Surrogate-model predictions

At the ML-r2SCAN level, the Ga interstitial in the 0 charge state in orthorhombic Si2N2O shows a long-range migration barrier of 0.68 eV.
According to ML-r2SCAN, interstitially diffusing He in the +2 charge state in InP (F-43m) (zinc-blende) has a migration enthalpy of 1 eV.
According to ML-r2SCAN, interstitially diffusing Mn carrying total charge +2 in rutile TiO2 has an energy barrier for diffusion (excluding formation) of 0.84 eV.
According to ML-predicted r2SCAN, Au atom at an interstitial site with charge -1 in LaAlO3 (R-3c) (rhombohedral) has a migration barrier of 1.11 eV.
According to estimated r2SCAN meta-GGA, vanadium diffusing interstitially in zinc-blende boron arsenide (doubly positive) has a migration barrier of 2.75 eV.
At the ML-estimated r2SCAN level, I substituting O and migrating via a O vacancy in the +1 charge state in polar orthorhombic HfO2 shows a migration enthalpy of 2.97 eV.
At the estimated r2SCAN level, Ba atom at an interstitial site [+2] in Ge (diamond-cubic) shows a migration energy of 1.27 eV.
At the surrogate HSE06 level, Hf_Sc–V_Sc pair carrying total charge -2 in bixbyite Sc2O3 shows a migration barrier of 2.98 eV.